Machine-learning estimates, not calculations

| crystal | method | remark | work of interfacial separation [J/m²] |
|---|---|---|---|
| tetragonal Ta5Si3 (110) with an α-Ti2Se (100) overlayer | estimated r2SCAN+rVV10 | - | 3.43 |
| I-4 ZnIn2Se4(100) on Amm2 BaTiO3(100) | estimated r2SCAN+rVV10 | - | 0.31 |
| P63/mcm Zr5Al3C(10-10) on Pm-3m KZnF3(110) | estimated r2SCAN+rVV10 | this method failed a lab check: work of separation | 1.66 |
| tetragonal Sn (110) with a hexagonal WC (10-10) overlayer | estimated r2SCAN+rVV10 | - | 2.12 |
| hexagonal WSe2 (0001) with a hexagonal K3P (10-10) overlayer | estimated r2SCAN+rVV10 | - | 0.35 |
| Pmn21 Ag3AsS4(010) on Pnnm PtO2(010) | estimated r2SCAN+rVV10 | - | 0.85 |
| hexagonal FeSn (10-10) with an orthorhombic CrB (111) overlayer | estimated r2SCAN+rVV10 | - | 2.78 |
| trigonal SrZn2As2 (0001) with a HfO2 (010) [Pbca] overlayer | estimated r2SCAN+rVV10 | - | 0.91 |